## orthorhombic Ag$_2$MgSe$_{10}$V$_4$ (Amm2)
ML-DFT (r2SCAN) results
estimated band-gap energy: 0.0 eV